ML-r2SCAN+U gives LiCuPtO4 (Imma) (at 300 K) an isotopically pure lattice thermal conductivity of 21 W/(m K). ML-r2SCAN+rVV10 predicts that HfSc₂CdGeS₈ (#194) has a mean lattice thermal conductivity with one isotope of each element at 300 K by the Boltzmann equation in r2SCAN of 4 W/(m K). ML-DFT-r2SCAN gives CaLaBiO₅F₂ (#63) (at a temperature of 300 K) an isotopically pure lattice thermal conductivity of 3 W/(m K). ML-DFT-r2SCAN gives Ba₄YIr₃O₁₂ (#12) (at a temperature of 300 K) an isotopically pure lattice thermal conductivity of 2.2 W/(m K). ML-DFT-r2SCAN gives GdLaTeO₆ (#163) (at a temperature of 300 K) an isotopically pure lattice thermal conductivity of 5 W/(m K). ML-DFT-r2SCAN gives Cu₃(PO₄)₂ (#14) a mean lattice thermal conductivity with one isotope of each element at 300 K by the Boltzmann equation in r2SCAN of 5 W/(m K). ML-DFT-r2SCAN gives KLa₂NbO₆ (#20) (temperature: 300) a mean lattice thermal conductivity with one isotope of each element at 300 K by the Boltzmann equation in r2SCAN of 2.3 W/(m K). ML-r2SCAN+rVV10 gives RaPb2P2 (P1) (temperature: 300) a mean lattice thermal conductivity with one isotope of each element at 300 K by the Boltzmann equation in r2SCAN of 1.1 W/(m K). ML-DFT-r2SCAN predicts that Cs₃K₃TaNbCl₁₂ (#215) (at a temperature of 300 K) has an isotopically pure lattice thermal conductivity of 0.3 W/(m K). ML-DFT-r2SCAN predicts that Na₃TlCd₂O₄ (#2) (temperature: 300) has a mean lattice thermal conductivity with one isotope of each element at 300 K by the Boltzmann equation in r2SCAN of 1.5 W/(m K). ML-r2SCAN+rVV10 predicts that In₂SnSe (#122) (at a temperature of 300 K) has an isotopically pure lattice thermal conductivity of 4 W/(m K). ML-DFT-r2SCAN gives Ba₂SrTeO₆ (#12) (at a temperature of 300 K) an isotopically pure lattice thermal conductivity of 1.0 W/(m K). ML-DFT-r2SCAN gives Dy₂O₂S (#164) (temperature: 300) a mean lattice thermal conductivity with one isotope of each element at 300 K by the Boltzmann equation in r2SCAN of 17 W/(m K). ML-DFT-r2SCAN gives LaGa₃SnS₇ (#14) a mean lattice thermal conductivity with one isotope of each element at 300 K by the Boltzmann equation in r2SCAN of 0.8 W/(m K). ML-r2SCAN+rVV10 gives Sr₂PoTe (#129) a mean lattice thermal conductivity with one isotope of each element at 300 K by the Boltzmann equation in r2SCAN of 5 W/(m K). ML-DFT-r2SCAN predicts that NdBiTi2O7 (Cc) (temperature: 300) has a mean lattice thermal conductivity with one isotope of each element at 300 K by the Boltzmann equation in r2SCAN of 1.6 W/(m K). ML-DFT-r2SCAN gives PbGe₂O₄ (#31) a mean lattice thermal conductivity with one isotope of each element at 300 K by the Boltzmann equation in r2SCAN of 2.7 W/(m K). ML-DFT-r2SCAN predicts that USiBr₃NCl (#4) (at a temperature of 300 K) has an isotopically pure lattice thermal conductivity of 1.0 W/(m K). ML-r2SCAN+rVV10 gives UO(P₂O₇) (#12) (at a temperature of 300 K) an isotopically pure lattice thermal conductivity of 3 W/(m K). ML-DFT-r2SCAN predicts that GeAs₂O₅ (#60) (temperature: 300) has a mean lattice thermal conductivity with one isotope of each element at 300 K by the Boltzmann equation in r2SCAN of 5 W/(m K). ML-DFT-r2SCAN predicts that Li4Sb3NbO12 (R3) (at 300 K) has an isotopically pure lattice thermal conductivity of 9 W/(m K). ML-r2SCAN+U predicts that RaMn2Cr2NiO9 (P-1) (at 300 K) has an isotopically pure lattice thermal conductivity of 9 W/(m K). ML-DFT-r2SCAN gives Bi3Al5O12 (Ia-3d) (at 300 K) an isotopically pure lattice thermal conductivity of 2.2 W/(m K). ML-r2SCAN+rVV10 predicts that BeZn₃Te₈ (#148) (temperature: 300) has a mean lattice thermal conductivity with one isotope of each element at 300 K by the Boltzmann equation in r2SCAN of 0.9 W/(m K).